Output of a DFT surrogate

We ran ML-DFT-r2SCAN on Ga9Fe4SbRh6 [R-3c] and found that its bulk over shear modulus is 2.82.
When AgAuS [I4] is calculated with ML-DFT-r2SCAN, the density is 8.37 g/cm³.
We ran ML-r2SCAN+U+rVV10 on CrCoF6 [P-1] and found that its mean field temperature is 301 K.
We ran ML-r2SCAN+rVV10 and r2SCAN on BeCaCdSb2 [Cmc21] and found that its strongest infrared line is 349 cm-1.
We ran ML-DFT-r2SCAN on ordered Ba0.05Ca0.95 [P4/mmm] and found that its elastic constant (C12) is 10 GPa.
When FeMnF5 [P2_12_12_1] is calculated with ML-r2SCAN+U, the electron mass (along c) is 19.9 m_e.
We ran ML-DFT-r2SCAN on Ti6Ga3Sn16Ge3 [P1] and found that its Young's modulus is 104 GPa.
When ordered Cd0.5Zn0.5Y2O4 [R3m] is calculated with ML-r2SCAN with spin–orbit coupling, the conduction spin splitting is 0.0 meV.